Machine-learning estimates, not calculations

[ML-r2SCAN+rVV10] VB2(10-11)/Zn2SiO4(11-20) junction (remark: this method failed a lab check: work of separation): work of separation = 1.55 J/m²
[ML-r2SCAN+rVV10] AgMg(110) on B-ended ZrB2(0001) (aluminium diboride structure) (remark: this method has passed no lab check, and failed one on pairs that react): work of separation = 3.25 J/m²
[ML-r2SCAN+rVV10] Nb3S4(11-20)/In(001) junction: work of separation = 0.87 J/m²
[ML-r2SCAN+rVV10] CoSi2(111)/YPd3(111) junction: work of separation = 3.09 J/m²
[ML-r2SCAN+rVV10] Im-3m W(110) on P21/c XeF3(11-1) (remark: this method failed a lab check: work of separation): work of separation = 5.06 J/m²
[ML-r2SCAN+rVV10] tetragonal MoO2(101)/Er(10-11) junction: work of separation = 4.77 J/m²
[ML-r2SCAN+rVV10] hexagonal Co(10-10)/Tc(10-11) junction: work of separation = 4.98 J/m²
[ML-r2SCAN+rVV10] Nb3B2(100)/Ta5B6(010) junction: work of separation = 6.87 J/m²